Machine-learning estimates, not calculations

{"compound": "α-quartz GeO2", "space_group": "P3121", "system": "complex of Mg at a Ge site and Ta at a Ge site", "method": "estimated HSE06", "binding energy (positive if they attract) (Mg_Ge(-2) + Ta_Ge(+1) → Mg_Ge–Ta_Ge(-1)) [eV]": 1.81}
{"compound": "2H-WS2", "space_group": "P63/mmc", "system": "interstitial S as a nearest neighbour of a single Sn atom replacing W", "method": "ML-HSE06", "binding energy (attraction positive) for Sn_W(-2) + S_i(0) → Sn_W–S_i(-2) [eV]": 0.24}
{"compound": "hexagonal La2O3", "system": "P on La's site next to Si on O's site", "method": "surrogate HSE06", "fixed-charge binding energy for P_La(+2) + Si_O(+2) → P_La–Si_O(+4) [eV]": 1.99}
{"compound": "bulk hexagonal BN", "system": "sodium in place of one boron atom beside lanthanum in place of one boron atom", "method": "ML-predicted HSE06", "complex binding energy for total charge -2 [eV]": 1.08}